{"compound": "PdSi3As4", "space_group": "I-42m, #121", "method": "ML-DFT (r2SCAN)", "conduction-band polaron binding energy [meV]": 2}
{"compound": "MgZnSe2", "space_group": "P-4m2", "method": "ML-DFT (r2SCAN)", "conduction-band polaron binding energy [meV]": 20}
{"compound": "clinosafflorite (CoAs2)", "method": "ML-DFT (r2SCAN)", "conduction-band polaron binding energy [meV]": 7}
{"compound": "Rb3(B12H12)Cl", "space_group": "R-3m, #166", "method": "ML-DFT (r2SCAN)", "conduction-band polaron binding energy [meV]": 75}
{"compound": "BiAu3O6", "space_group": "C2/m, #12", "method": "ML-DFT (r2SCAN)", "conduction-band polaron binding energy [meV]": 49}
{"compound": "K9NaNb3SbSe14", "space_group": "C2/c, #15", "method": "ML-r2SCAN+rVV10 and r2SCAN", "conduction-band polaron binding energy [meV]": 84}
{"compound": "KNa3In3GaS8", "space_group": "R-3m", "method": "ML-r2SCAN+rVV10 and r2SCAN", "conduction-band polaron binding energy [meV]": 48}
{"compound": "SrAlSiH", "space_group": "P3m1, #156", "method": "ML-DFT (r2SCAN)", "conduction-band polaron binding energy [meV]": 21}
{"compound": "Ca6CeSe8", "space_group": "C2/m", "method": "ML-r2SCAN+rVV10 and r2SCAN", "conduction-band polaron binding energy [meV]": 149}
{"compound": "CsRbLuN7", "space_group": "Fm-3m, #225", "method": "ML-DFT (r2SCAN)", "conduction-band polaron binding energy [meV]": 149}
{"compound": "Sr3MoS6", "space_group": "R-3", "method": "ML-DFT (r2SCAN)", "conduction-band polaron binding energy [meV]": 66}
{"compound": "NaH2VO4", "space_group": "Pna2_1, #33", "method": "ML-DFT (r2SCAN)", "conduction-band polaron binding energy [meV]": 396}